These notes report only estimates from a machine-learned model of what the named methods would give, not calculations or measurements. Some random noise has been added.

According to ML-predicted DFT-r2SCAN, the interfacial segregation energy for substitutional aluminum where CaSi meets Ge(110) (remark: an idealized interface) equals 0.4 eV.
Within ML-predicted DFT-r2SCAN, the dopant segregation energy (positive if the dopant prefers the semiconductor interior to every interface site) for the Zr5Ge3/Si(001) interface with a single carbon atom replacing Si (remark: an idealized interface) comes to about -1.0 eV.
For one hafnium atom in an interstitial position where ZrAg meets Ge(001) (remark: an idealized interface), the segregation energy (final minus initial energy as the dopant leaves the semiconductor interior for the best interface site) expected from ML-predicted DFT-r2SCAN is -3.78 eV.
The interfacial segregation energy (energy at the preferred interface site, taking the semiconductor interior as zero) obtained with ML-predicted DFT-r2SCAN for the Nb3Ga2/Si(110) interface with molybdenum at an interstitial site (remark: an idealized interface) is -2.91 eV.
Q: What is the ML-predicted DFT-r2SCAN interface segregation energy for an interstitial copper atom at the Al0.5Ca0.5O0.91N0.23/Si3Ge(001) interface (remark: an idealized interface; a learned potential made the glass)? A: -0.6 eV.
Modelling the Sc2O3/Si3Ge(001) interface with beryllium at a site normally held by Si (remark: an idealized interface; a learned potential made the glass) with ML-predicted DFT-r2SCAN, one finds that the minimum segregation energy (interface minus semiconductor interior, at the most favourable site) is -0.84 eV.
With the ML-predicted DFT-r2SCAN functional, the segregation energy (best interface site versus semiconductor bulk, negative values favour pile-up) for an extra chromium atom between lattice sites at the boundary between Si(001) and a film of Ga0.7La0.3O1.5 (remark: an idealized interface; a learned potential made the glass) works out to -0.2 eV.
With the ML-predicted DFT-r2SCAN functional, the segregation energy for an interstitial sodium atom at the buried interface of Pt7Cu (relaxed from COD 9017665)-covered Si(110) (remark: an idealized interface) works out to -1.86 eV.
According to ML-predicted DFT-r2SCAN, the segregation energy (dopant energy at the best interface site minus that inside the semiconductor) for a single vanadium interstitial at an interface site in the ScGa2 (relaxed from COD 1523235)/Si(001) stack (remark: an idealized interface) equals -2.1 eV.
